# A fitted model's guesses for known or invented materials (not first-principles results)

When Ta-Al-O glass (cation ratio Ta:Al = 90:10) is calculated with ML-r2SCAN meta-GGA (remark: a learned potential made the glass), the static dielectric constant is 17.0.

When P-Si-Hf-O glass (cation ratio P:Si:Hf = 81:13:6) is calculated with ML-r2SCAN meta-GGA (remark: a learned potential made the glass), the static dielectric constant is 5.15.

We ran ML-r2SCAN meta-GGA on Zr20.6Si9.4Hf4.9O55.3N9.8 glass (remark: a learned potential made the glass) and found that its static dielectric constant is 18.0.

When Se-Te-Ge glass (35 at.% Te and 28 at.% Ge, balance Se) is calculated with ML-r2SCAN meta-GGA (remark: a learned potential made the glass), the static dielectric constant is 14.5.

When lanthanum zirconium scandium titanium oxide glass (La0.48Zr0.23Sc0.17Ti0.12O1.675) is calculated with ML-r2SCAN meta-GGA (remark: a learned potential made the glass), the static dielectric constant is 24.1.

We ran ML-r2SCAN meta-GGA on S-Ag-Si-Ga glass (24 at.% Ag, 22 at.% Si and 8 at.% Ga, balance S) (remark: a learned potential made the glass) and found that its static dielectric constant is 12.3.

When yttrium silicon hafnium lutetium oxide glass (Y0.39Si0.28Hf0.18Lu0.15O1.73) is calculated with ML-r2SCAN meta-GGA (remark: a learned potential made the glass), the static dielectric constant is 13.6.

When amorphous Hf67Sn33 oxide is calculated with ML-r2SCAN meta-GGA (remark: a learned potential made the glass), the static dielectric constant is 17.3.